Learned estimates of DFT results for possibly hypothetical materials (not first-principles results)

ML-HSE06 hybrid DFT run on N8H16O4 (space group I4) finished: estimated band gap = 5.94 eV
ML-HSE06 hybrid DFT run on monoclinic Zn3Ga4Si3B2N12 (space group Pc) finished: estimated band gap = 4.57 eV
ML-HSE06 hybrid DFT run on rhombohedral SrCaSn2O6 (space group R3) finished: estimated band gap = 4.14 eV
ML-HSEsol run on cubic SrGe26Te27 (space group Fm-3m) finished: estimated band gap = 0.38 eV
ML-DD-RSH-CAM with spin-orbit coupling run on monoclinic C18H20N2O6S2 (space group C2) finished: estimated band gap = 5.98 eV
ML-HSE06 hybrid DFT run on orthorhombic Sr5RhAs2 (space group Pbam) finished: estimated band gap = 0.00 eV
ML-GW (G0W0@r2SCAN) run on Be16Te7Se8S (space group P1) finished: estimated band gap = 3.70 eV
ML-HSE06 hybrid DFT run on Rb2Ti(VO4)2 (space group P-3) finished: estimated band gap = 4.46 eV